Surrogate-model predictions

zinc-blende CdTe in F-43m, Cu substituting for Cd paired with the Fe interstitial by ML-estimated HSE06 (remark: shallow levels aren't counted) → charge-state transition level (0/-) under the CBM 0.16 eV
4H-CSi, Al substituting for C paired with the N interstitial by ML-HSE06 (remark: shallow levels aren't counted) → charge-state transition level (-/2-) under the CBM 0.44 eV